Estimated by a model fitted to DFT

Formula, Functional, Remark, Work of separation [J/m²]
film of YSb(100) (Fm-3m) on V(100) (Im-3m), ML-predicted r²SCAN+rVV10, -, 2.78
Pm-3m HfRu(110) on P-3m1 SrMg2As2(10-11), ML-predicted r²SCAN+rVV10, this method failed a lab check: work of separation, 1.38